formula, symmetry, method, "isotopically pure average lattice thermal conductivity at room temperature (r2SCAN, BTE) [W/mK]"
zinc blende Sn0.5Si0.5, -, ML-DFT-r2SCAN, 101
ordered Na1.5Li1.5P, #38, ML-r2SCAN+rVV10, 1.7